Machine-learning estimates, not calculations

With estimated HSE06, we obtain for Lu on Al's site next to Ta on Al's site in theta-Al2O3 in C2/m (remark: shallow levels aren't counted) an acceptor ionization energy (0/-1) of 6.22 eV.
Calculations on the Fe_B–N_B pair in h-BN in P6_3/mmc with surrogate HSE06 (remark: shallow levels aren't counted) yield an E(+2/+1) - E_VBM of 0.04 eV.
Calculations on the Si_Zr–N_i pair in ordered Hf0.5Zr0.5O2 in Pc (alloy with ordered site occupancy) with estimated HSE06 (remark: shallow levels aren't counted) yield an E(+3/+2) - E_VBM of 1.75 eV.
With ML-estimated HSE06, we obtain for the B_Ga–Na_Ga pair in beta-Ga2O3 (remark: shallow levels aren't counted) an E(-1/-2) - E_VBM of 1.74 eV.
Calculations on the Y_Si–V_O pair in sinoite (Si2N2O) with ML-estimated HSE06 (remark: shallow levels aren't counted) yield an E(-1/-2) - E_VBM of 6.41 eV.
With estimated HSE06, we obtain for the Lu_C–C_i pair in 4H-SiC (remark: shallow levels aren't counted) an acceptor ionization energy (0/-1) of 2.52 eV.
With ML-HSE06, we obtain for the C_i–Cu_i pair in alpha-quartz SiO2 in P3_221 (remark: shallow levels aren't counted) an E(-1/-3) - E_VBM of 7.76 eV.
Calculations on Mg on In's site next to Ti on In's site in zinc-blende InP in F-43m with ML-predicted HSE06 (remark: shallow levels aren't counted) yield an acceptor ionization energy (0/-1) of 1.31 eV.
With surrogate HSE06, we obtain for the In_Hf–Co_i pair in monoclinic HfO2 (remark: shallow levels aren't counted) an E(+2/+1) - E_VBM of 1.62 eV.
Calculations on Al on Zr's site next to Cu on Zr's site in monoclinic ZrO2 in P21/c with ML-HSE06 (remark: shallow levels aren't counted) yield an E(-2/-3) - E_VBM of 2.35 eV.
With ML-HSE06, we obtain for the Nb_Si–P_Si pair in zinc-blende Si0.5Ge0.5 in F-43m (alloy with ordered site occupancy) (remark: shallow levels aren't counted) an E(+1/0) - E_VBM of 0.69 eV.
Calculations on the Mg_In–Mn_In pair in InGaZnO4 in P2/m (alloy with ordered site occupancy) with surrogate HSE06 (remark: shallow levels aren't counted) yield an acceptor ionization energy (0/-1) of 1.31 eV.
Calculations on the Ta_Mo–Zr_Mo pair in 2H-MoS2 with ML-HSE06 (remark: shallow levels aren't counted) yield an E(-2/-3) - E_VBM of 0.6 eV.
With estimated HSE06, we obtain for the Se_Si–Na_i pair in Si (remark: shallow levels aren't counted) an E(+2/+1) - E_VBM of 0.21 eV.
Calculations on the Cu_La–Zr_La pair in hexagonal La2O3 in P-3m1 with estimated HSE06 (remark: shallow levels aren't counted) yield an E(+2/+1) - E_VBM of 0.38 eV.
Calculations on Al on Ga's site next to O on As's site in zinc-blende GaAs in F-43m with ML-estimated HSE06 (remark: shallow levels aren't counted) yield an E(+1/-1) - E_VBM of 0.89 eV.